Estimated by a model fitted to DFT

R-3c Ti2O3(0001)/P63/mmc Na3Sb(0001)
functional: estimated r2SCAN+rVV10
remark: this method failed a lab check: work of separation
work of separation per unit area: 1.1 J m⁻²

Fm-3m VN(100)/Pnma SnS(100)
functional: estimated r2SCAN+rVV10
remark: this method failed a lab check: work of separation
work of separation per unit area: 0.59 J m⁻²

P21/m HfTe3(001)/Pm-3m LaPd3(100)
functional: estimated r2SCAN+rVV10
work of separation per unit area: 1.61 J m⁻²

Im-3m V(100) on P21/m TaS3(10-1)
functional: estimated r2SCAN+rVV10
work of separation per unit area: 3.43 J m⁻²

Fm-3m ScS(100) on P-62m TaN(10-10)
functional: estimated r2SCAN+rVV10
work of separation per unit area: 2.55 J m⁻²

Pm-3m NbIr3(110)/P-6m2 MoP(0001)
functional: estimated r2SCAN+rVV10
work of separation per unit area: 5.52 J m⁻²

Pmc21 InGaN2(010) [wurtzite (10-10)]/P-3m1 Rb2PtC2(10-10)
functional: estimated r2SCAN+rVV10
work of separation per unit area: 0.87 J m⁻²

I4/mcm V5Si3(100) on P63/mmc Os(10-11)
functional: estimated r2SCAN+rVV10
work of separation per unit area: 5.93 J m⁻²

Pnma PbBi2S4(001) on P4mm BaTiO3(110)
functional: estimated r2SCAN+rVV10
work of separation per unit area: 0.79 J m⁻²

Ce(001)–Ta2C(0001) interface
functional: estimated r2SCAN+rVV10
remark: this method has passed no lab check, and failed one on pairs that react
interface separation energy: 3.55 J m⁻²

Nb(110)–Y2SiO5(001) interface
functional: estimated r2SCAN+rVV10
remark: this method failed a lab check: a work of adhesion's change between two substrates
interface separation energy: 1.41 J m⁻²

P63/mmc AlTi4N3(0001)/P-3m1 CaMg2Sb2(10-11)
functional: estimated r2SCAN+rVV10
remark: this method failed a lab check: work of separation
work of separation per unit area: 2.01 J m⁻²